P42/mnm TaO2(110) on P63cm YInO3(11-20)
functional: ML-r2SCAN+rVV10
remark: this method failed a lab check
work of separation: 1.79 J/m^2